Values estimated by a neural network for real and hypothetical materials

According to ML-r2SCAN, C2H4Ba2F2O6S2 (space group P21/c) (at 300 K) has an isotopically pure lattice thermal conductivity of 1.17 W/m-K.

At the ML-r2SCAN level, Sr2TeSe5 (space group Cmm2) shows a r2SCAN high-frequency relative permittivity of 10.6.

According to ML-HSE06, interstitial Mo in Mo2SiO5 (space group R-3c) (remark: further charges may be stable) has a charge-state transition level (1+/0) referenced to the VBM of 2.16 eV.

At the ML-r2SCAN+rVV10 level, amorphous Al–B–Mg–Ti–O (25.7 at.% Al, 6.5 at.% B, 6.1 at.% Mg, 2.4 at.% Ti and 59.3 at.% O) (remark: a learned potential made the glass) shows an elastic modulus (E) of 127 GPa.